crystal, space group, case, theory, result
orthorhombic Co3GeO4, No. 31, (1 1 0) slab, ML-r2SCAN meta-GGA, NH3 adsorption energy (r2SCAN) -1.08 eV
orthorhombic CaVO3, No. 62, (1 2 1) slab, an ML model of the study of adsorption in HSE06 (starting from r2SCAN's structures), hydrogen adsorption energy calculated with the HSE06 hybrid functional -0.59 eV
tetragonal MnNiAl2, No. 123, (1 0 2) slab, ML-RPBE, Ead of O using RPBE -0.96 eV
orthorhombic SrFeBi2, No. 71, (1 0 3) slab, ML-r2SCAN meta-GGA, r²SCAN ΔE_ads(S) -1.23 eV
cubic NiSc2O4, No. 227, (1 1 1) slab, ML-RPBE, Ead of H using RPBE -0.52 eV
RhMnP, P4/nmm, (101) surface, ML-RPBE, Ead of O using RPBE 0.02 eV
MgPd2In4, P4/mmm, (312) surface, ML-RPBE, Ead of N using RPBE 1.11 eV
orthorhombic Na3SeF2, No. 71, (0 1 0) slab, an ML model of the study of adsorption in HSE06 (starting from r2SCAN+rVV10's structures), HSE06 adsorption energy of CO -0.16 eV
V2MoN3, P-62m, (0001) surface, ML-RPBE, Ead of S using RPBE -1.78 eV
Fe2Ir3N, R-3m, (0001) surface, ML-RPBE, Ead of N using RPBE 0.02 eV
Hf3Mo6C8, P-31m, (21-31) surface, ML-RPBE, Ead of H using RPBE -0.32 eV
Pt6InSn, P4/mmm, (112) surface, ML-r2SCAN meta-GGA, r²SCAN ΔE_ads(O) 1.18 eV